# ML estimates for known or invented materials

| Compound | Theory | Remark | Unrelaxed W_ad [J m⁻²] |
|---|---|---|---|
| amorphous HfO2/HfSi3 interface | ML-DFT (r2SCAN) | a learned potential made the glass | 1.7 |
| amorphous SiO2/Be3Tl interface | ML-DFT (r2SCAN) | a learned potential made the glass | 0.8 |
| LaNi on amorphous ZrO2 | ML-DFT (r2SCAN) | a learned potential made the glass | 3.4 |
| amorphous Al2O3/CdMg interface | ML-DFT (r2SCAN) | a learned potential made the glass | 1.4 |
| amorphous HfO2/largely disordered La3Hf interface, interfacial oxygen 4.5 nm⁻² | ML-DFT (r2SCAN) | a learned potential made the glass | 3.7 |
| amorphous ZrO2/Pt3Mo interface | ML-DFT (r2SCAN) | a learned potential made the glass | 2.1 |
| amorphous ZrO2/NbSi3 interface | ML-DFT (r2SCAN) | a learned potential made the glass | 1.7 |
| amorphous Al2O3/AlRu interface | ML-DFT (r2SCAN) | a learned potential made the glass | 1.9 |